Machine-learning estimates for real and hypothetical materials

| formula | method | remark | electron barrier [eV] |
|---|---|---|---|
| amorphous Al0.8Ge0.2O1.6 on monolayer WS2 | ML-r2SCAN with hybrid band edges | a learned potential made the glass; this method failed a lab check | 1.2 |